Estimated by a model fitted to DFT

La(111)/La₂SiO₅(1̄01) was studied in ML-predicted r2SCAN+rVV10 (remark: this method failed a lab check: a work of adhesion's change between two substrates), where its interface separation energy equals 1.22 J m-2.
MAX-phase Ti₂AlN(0001) on top of α-Pt₂Si(100) was studied in ML-predicted r2SCAN+rVV10, where its work of separation per unit area equals 4.78 J m-2.